Estimates, from a fitted model

For each compound: ML-estimated volume per atom [Å³]; ML-estimated ΔH_f [eV atom⁻¹]; ML-estimated thermal conductivity [W/(m K)]; ML-estimated melting point [K]
Cl4 Na1 O12 Y1 | 14.77 -0.72 1.38 540
Ge1 Rh7 | 13.85 -0.15 33.6 1900
BaNaHfMg7 (Pnma) | 27.1 -0.01 12.1 920
O8 Sr2 Ti2 V1 | 12.98 -3.25 1.92 1900
Fe3 H4 N9 O3 Rb1 | 13.20 -0.23 2.49 610
Al2 Li7 | 17.90 -0.11 23.5 630
Si4K10O13 | 16.61 -2.60 1.83 1300
Nd5BrO7 | 17.18 -3.64 2.23 2400
As2 H10 N2 O1 Te4 | 16.41 -0.22 1.45 520
Cs3In3As4O16 | 16.63 -1.83 2.17 1400
Ba2 F16 Ge2 H1 K3 | 14.86 -3.18 1.28 850
Cl6 Ir1 Rb1 | 27.0 -1.02 0.99 510
Ca1 Nd2 O6 Sn1 | 13.88 -3.19 2.90 2400
Ru0.8Co0.2O2 (No. 136) | 10.34 -1.11 10.4 1500
Mg3 Nd1 O6 Pb2 | 14.05 -2.49 1.79 1700
Si3Sn | 23.0 0.03 29.5 1200